These calculated values have been blurred a little, so none is exact

approximate HSE06 gives a single F interstitial adjacent to F on the O sublattice in alpha-quartz SiO2 (space group P3221) (remark: F_i(+1) can rearrange into a lower defect; F_i can rearrange into a lower defect) a Fermi-level-dependent binding energy at the valence band's top of 0.17 eV.
approximate HSE06 predicts that an empty O lattice site paired with C occupying one O site at nearest-neighbour distance in bixbyite In2O3 (remark: C_O–v_O(+8) may not be converged; the host may rearrange around C_O–v_O(+8); C_O(+6) may not be converged) has a fixed-charge binding energy (q = +8) of -2.59 eV.
approximate HSE06 gives a F atom at an interstitial site beside Ge at a Zr site in monoclinic ZrO2 (space group P21/c) (remark: Ge_Zr–F_i can rearrange into a lower defect; the host may rearrange around F_i(0); F_i can rearrange into a lower defect) a binding energy with pair and constituents neutral of 0.43 eV.
approximate HSE06 predicts that the Si_Hf-Cu_i complex in monoclinic HfO2 (remark: some electrons of Si_Hf(-2) may be the host's own) has an energy lowering upon pairing, Si_Hf(-2) + Cu_i(+1) → Si_Hf–Cu_i(-1) of 1.83 eV.
approximate HSE06 predicts that the nearest-neighbour pair of the As_N substitutional defect and Sc substituting for Ga in wurtzite GaN has a binding energy (Fermi level at the conduction band's bottom) of -0.23 eV.
approximate HSE06 predicts that substitutional N on the O site as a nearest neighbour of F on the O sublattice in hexagonal La2O3 (space group P-3m1) (remark: F_O–N_O(+2) has rearranged away from the named sites; the host may rearrange around F_O–N_O(+2); the host may rearrange around N_O(+1)) has a binding energy of the pair in charge state +2 of 0.07 eV.
approximate HSE06 predicts that the 1NN complex of a vacant C site with Ge at a site normally held by Si in 4H-SiC (space group P63mc) has a pair binding energy at total charge -1 of 0.03 eV.
approximate HSE06 gives Au on Si's site next to interstitial O in diamond cubic Si (space group Fd-3m) a binding energy for Au_Si(+1) + O_i(0) → Au_Si–O_i(+1) of 0.22 eV.